Ba24GeSi7O40 (space group I-4m2), (103) surface, from the bulk band edges
functional: ML-HSE
ionization potential: 3.78 eV

MgCdSb$_4$ (space group P3$_1$21, #152)
functional: ML-r2SCAN+rVV10
m$_h$: 0.53 m0